1. trigonal CrInBaF6 (P3m1): ML-r²SCAN+U modulus of rigidity 20.3 GPa
2. ScZrGa6 (P4/mmm): ML-DFT (r2SCAN) modulus of rigidity 41.5 GPa